Predictions of a model fitted to DFT for real and hypothetical materials:

formula	space group	case	theory	remark	result
monoclinic intermetallic Nb14RhPt	C2	-	ML-DFT (r2SCAN)	-	predicted bandgap energy 0.00 eV
amorphous B75H25 at 2.191 g/cm³	-	-	ML-r2SCAN+rVV10	a learned potential made the glass	E_form 0.16 eV/atom
Ca30SrFeO32	P4/mmm	at 300 K	ML-r2SCAN+U	-	isotopically pure κph 12.0 W/mK
P-3m1 Ta2C(0001) on I-42d AgGaTe2(101)	-	-	ML-r2SCAN+rVV10	this method failed a lab check	ideal work of separation 2.57 J/m2